Estimates for ideal, clean interfaces

Calculations on tetragonal BaTiO₃(110) with a Ta(111) overlayer with ML-predicted r2SCAN+rVV10 (remark: this method failed a lab check: work of separation) yield a work of separation of 2.32 J/m².

Calculations on Rb₂S₃(010) with a triclinic HfZrO₄(001) [baddeleyite (001)] overlayer with ML-predicted r2SCAN+rVV10 yield a work of separation of 1.02 J/m².

With ML-predicted r2SCAN+rVV10, we obtain for CaPtF₆(011̄2) with a monoclinic MoO₂(010) overlayer (remark: this method failed a lab check: work of separation) a work of separation of 0.87 J/m².

Calculations on Sr₃Sn₂O₇(100) with a PtS(101) overlayer with ML-predicted r2SCAN+rVV10 yield a work of separation of 0.71 J/m².

With ML-predicted r2SCAN+rVV10, we obtain for Hf₃AlN(010) with a Co₂AlSi₂(0001) overlayer a work of separation of 4.19 J/m².

With ML-predicted r2SCAN+rVV10, we obtain for AlInAs₂(001) [zincblende (100)] with an YP(100) overlayer (remark: this method failed a lab check: work of separation) a work of separation of 1.19 J/m².

Calculations on Hf(0001) with a ScRh₃(111) overlayer with ML-predicted r2SCAN+rVV10 yield a work of separation of 5.17 J/m².

Calculations on NbAu₂(101̄0) with a ScNi₂(111) overlayer with ML-predicted r2SCAN+rVV10 yield a work of separation of 4.54 J/m².